{"formula": "Ba4Sr5Te7As2", "sg": "No. 161", "xc": "ML-r2SCAN+rVV10", "predicted band gap in the presence of spin-orbit coupling [eV]": 0.91}
{"formula": "CaLa7Y12Mg15Zn5", "sg": "No. 6", "xc": "ML-r2SCAN meta-GGA", "predicted band gap in the presence of spin-orbit coupling [eV]": 0.00}